| crystal | space group | system | functional | remark | result |
|---|---|---|---|---|---|
| Ga4TeAs2Se7 | Pccn | (010) surface | ML-r²SCAN | - | ionization energy 5.50 eV |
| 4H-SiC(000-1) covered by TiIr3 | - | - | ML-r²SCAN with HSE06 band edges | this method failed a lab check | electron barrier 1.32 eV |
| LaVO4 (lanthanum orthovanadate) | No. 141 | - | ML-r²SCANh | - | electronic permittivity 3.69 |
| cesium samarium telluride (CsSmTe2) | No. 227 | - | ML-vdW-DF-cx | 4f levels left out | predicted band gap 0.99 eV |